Surrogate-model predictions for possibly hypothetical materials (not simulated directly):

Compound	Space group	Functional	Effective mass of holes [mₑ]
HgBeTe2	Pmn21	ML-r2SCAN+rVV10	0.38
LaMg3As3	P63/mmc	ML-r2SCAN+rVV10	0.67
HgNa<sub>2</sub>KCs<sub>2</sub>Br<sub>7</sub>	C2/m, No. 12	ML-r2SCAN+rVV10	3.6
MgNa<sub>2</sub>Br<sub>4</sub>	C2/m, No. 12	ML-r2SCAN+rVV10	2.11